A fitted model's guesses (not calculations):

[ML-DFT-HSE06] Rb₃Li₃MnCo₂Br₁₄ in P3̄m1, no. 164: predicted band gap = 2.09 eV
[ML-DFT-HSE06] Rb₃Ge₅H₁₅Br₂ in Pnnm, no. 58: predicted band gap = 4.23 eV
[ML-DFT-HSE06] Sr₁₂Mg₃Ta₈ZnO₃₆ in P2₁, no. 4: predicted band gap = 5.26 eV
[ML-DFT-HSE06] Mg7VSi14Mo7Au14 in C2/m: predicted band gap = 0.00 eV
[ML-DFT-HSE06] Mg₃ZnSe₄ in Pmn2₁, no. 31: predicted band gap = 3.42 eV
[ML-DFT-HSE06] Cs2NaNp3Se6S3 in P23: predicted band gap = 0.89 eV
[ML-DFT-HSE06] MgSnAs₂ in I4̄2d, no. 122: predicted band gap = 1.29 eV
[ML-DFT-HSE06] Ca₆La₂YNb₃O₁₈ in C2/c, no. 15: predicted band gap = 4.96 eV